Compound, Functional, Remark, Result
"Nd2O3(01-11) on top of BiTi8O7(010), coincidence cell 2", ML-r2SCAN+rVV10, this method failed a lab check, work of separation W_sep 1.57 J m⁻²
Ca3WO6(10-1)/hexagonal CuAlO2(10-10), ML-r2SCAN+rVV10 with HSE06 band edges, -, hole barrier from Ca3WO6 into CuAlO2 -2.07 eV